Machine-learning estimates, not calculations

Q: What does ML-r²SCAN+rVV10 give for rhombohedral AgScO2 (0001) deposited on pyrochlore La2Zr2O7 (110)?
A: The work of separation is 1.5 J/m².

Task: estimate the ML-r²SCAN+rVV10 result for L12 Ni3Si (110) deposited on hexagonal LaGa2 (10-12).
Answer: work of separation 3.4 J/m²

Q: What does ML-r²SCAN+rVV10 give for orthorhombic VB (010) deposited on tetragonal MnO2 (110) (remark: this method failed a lab check: work of separation)?
A: The work of separation is 3.9 J/m².

Task: estimate the ML-r²SCAN+rVV10 result for bcc W (110) deposited on cubic YbHg (111).
Answer: work of separation 2.6 J/m²

Q: What does ML-r²SCAN+rVV10 give for cubic LaPd3 (111) deposited on hexagonal NbN (10-10)?
A: The work of separation is 1.9 J/m².

Task: estimate the ML-r²SCAN+rVV10 result for orthorhombic ScSi (001) deposited on orthorhombic Ru4Si3 (001).
Answer: work of separation 3.2 J/m²

Q: What does ML-r²SCAN+rVV10 give for hexagonal K3P (10-10) deposited on perovskite YScO3 (110)?
A: The work of separation is 1 J/m².

Task: estimate the ML-r²SCAN+rVV10 result for MAX-phase Ti2GaN (10-11) deposited on cubic MgSe (100) (remark: this method failed a lab check: work of separation).
Answer: work of separation 1 J/m²

Q: What does ML-r²SCAN+rVV10 give for tetragonal FePd (001) deposited on cubic MgS (100) (remark: this method failed a lab check: work of separation)?
A: The work of separation is 1.3 J/m².

Task: estimate the ML-r²SCAN+rVV10 result for Cu(001) on Zr-ended SrZrO3(101) (orthorhombic perovskite structure) (remark: this method failed a lab check: a work of adhesion's change between two substrates).
Answer: work of separation 1.3 J/m²

Q: What does ML-r²SCAN+rVV10 give for orthorhombic VB (010) deposited on hexagonal MgB2 (10-10)?
A: The work of separation is 7.5 J/m².

Task: estimate the ML-r²SCAN+rVV10 result for orthorhombic W2C (010) deposited on tetragonal Mo5Si3 (101).
Answer: work of separation 5.3 J/m²